| Crystal | Space group | Theory | Cohesive energy [eV atom⁻¹] |
|---|---|---|---|
| CaLa17Sc6O36 | P1 | ML-r2SCAN | 6.9 |
| GaPt2AuS3 | C2/m | ML-r2SCAN | 4.2 |
| YZr3Ru4 | P4/mmm | ML-r2SCAN | 6.4 |
| Ti<sub>4</sub>BeFe<sub>3</sub> | P4/mmm | ML-r2SCAN | 4.7 |
| Ti5Te | C2/m | ML-r2SCAN | 4.5 |
| Ta<sub>5</sub>Al<sub>4</sub>In<sub>5</sub>Ga<sub>2</sub>Pd<sub>2</sub> | Imma | ML-r2SCAN | 4.7 |
| Pr2Hf2Al3Zn10 | P4/m | ML-r2SCAN | 3.1 |
| BiPd2Te3 | P-3m1 | ML-r²SCAN+rVV10 | 3.5 |
| Ba<sub>3</sub>SiO | Imma | ML-r2SCAN | 4.2 |
| LiCa3GaSb2Te2 | P21/c | ML-r²SCAN+rVV10 | 3.7 |
| Ti<sub>4</sub>RuCu | P4/mmm | ML-r2SCAN | 5.1 |
| CaAt2 | Pnnm | ML-r2SCAN | 3.2 |
| Ti<sub>5</sub>MnSi<sub>5</sub>Mo<sub>4</sub> | P4/nmm | ML-r2SCAN | 5.5 |
| CaY<sub>3</sub>Al<sub>5</sub>PdPt<sub>6</sub> | P2<sub>1</sub>/m | ML-r2SCAN | 5.6 |
| monoclinic Bi8CsInTe16Zn2 | C2 | ML-r²SCAN+rVV10 | 2.8 |
| B<sub>2</sub>TeS<sub>2</sub> | C2 | ML-r²SCAN+rVV10 | 4.6 |
| Li<sub>12</sub>H<sub>16</sub>Cl<sub>2</sub>N<sub>4</sub>O<sub>5</sub> | P-1 | ML-r²SCAN+rVV10 | 3.5 |
| Na<sub>2</sub>WTe<sub>4</sub>O<sub>12</sub> | C2/c | ML-r2SCAN | 4.4 |
| Mn<sub>9</sub>Zn<sub>2</sub>Ag<sub>3</sub>Au<sub>10</sub> | P2 | ML-r2SCAN | 3.3 |
| Ag<sub>2</sub>ReCl<sub>6</sub> | R-3 | ML-r²SCAN+rVV10 | 3.3 |
| Bi<sub>7</sub>Ga<sub>3</sub> | C2/m | ML-r2SCAN | 2.4 |
| Sr<sub>12</sub>Ga<sub>6</sub>Al | Im-3 | ML-r2SCAN | 2.5 |
| Tm<sub>2</sub>Ni<sub>2</sub>Sn | P4/mbm | ML-r2SCAN | 4.8 |
| Ca<sub>4</sub>BiSbN | I4mm | ML-r²SCAN+rVV10 | 3.9 |